ML estimates for materials that may not exist (not first-principles results)

| crystal | space group | system | functional | remark | transition level ε(+1/0) measured down from the CBM [eV] |
|---|---|---|---|---|---|
| AuPS4 | #2 | Dy replacing Au | ML-DD-RSH-CAM | further charges may be stable; 4f levels left out | 1.81 |
| lithium dimolybdate (Li2Mo2O7) | #2 | interstitial O | ML-r2SCAN with HSE06 band edges | further charges may be stable | 3.11 |
| magnesium metaphosphate (MgP2O6) | #15 | Cl replacing O | ML-HSE06 | further charges may be stable | 2.88 |
| C4H8Li2O8 | P-1 | F on O's site | ML-r2SCAN+rVV10 with HSE06 band edges | further charges may be stable | 3.12 |
| Ba2SrAl2P4 | #12 | Al-on-Sr antisite | ML-r2SCAN+rVV10 with HSE06 band edges | further charges may be stable | 0.02 |
| lithium tantalate (LiTaO3) | #12 | Li-site vacancy | ML-r2SCAN with HSE06 band edges | further charges may be stable | 4.63 |
| ordered Mg0.25Zn0.75Se | #121 | Tm replacing Mg | ML-r2SCAN with HSE06 band edges | further charges may be stable; 4f levels left out | 0.01 |
| HgCd2Te3 | #36 | Tm replacing Te | ML-HSE06 | further charges may be stable; 4f levels left out | 0.19 |
| ordered Ga0.5Al0.5As | #115 | Si replacing Ga | ML-r2SCAN with HSE06 band edges | further charges may be stable | 0.02 |
| Ag2CaSiTe2Se2 | #5 | La replacing Ca | ML-r2SCAN+rVV10 with HSE06 band edges | further charges may be stable | 0.12 |
| lanthanum sesquisulfide (La2S3) | #2 | Hf replacing La | ML-r2SCAN with HSE06 band edges | further charges may be stable | 0.18 |
| AgGeTaO5 | #15 | W replacing Ta | ML-HSE06 | further charges may be stable | 1.10 |
| YSc3Se6 | #11 | Zr replacing Y | ML-r2SCAN with HSE06 band edges | further charges may be stable | 0.07 |
| Ba2HgGeTe2Se2 | #5 | Sc replacing Ba | ML-r2SCAN+rVV10 with HSE06 band edges | further charges may be stable | 0.16 |
| Tl6CdCl8 | Fm-3m | interstitial Cl | ML-DD-RSH-CAM | further charges may be stable | 2.86 |
| Ba2TlFeO5 | #74 | La replacing Ba | ML-HSE06 | further charges may be stable | 0.04 |